Predictions of a model fitted to DFT for materials that may not exist (not first-principles results).

When MgBaGe2O6 (C2/c) is calculated with ML-r2SCAN shifted to the HSE06 gap, the constringence is 48.

We ran ML-r2SCAN shifted to the HSE06 gap on NbBiO4 (Pna21) and found that its constringence is 22.